| Formula | Symmetry | Theory | Fröhlich coupling constant α for electrons |
|---|---|---|---|
| F2MgO6Se2 | P-3 | ML-r2SCAN+rVV10 and r2SCAN | 2.57 |